Machine-learning estimates, not calculations

## magnesium monoxide, vacancy-assisted diffusion of substitutional antimony on magnesium sites, charge state -1
ML-DFT-HSE06 results
migration barrier: 2.59 eV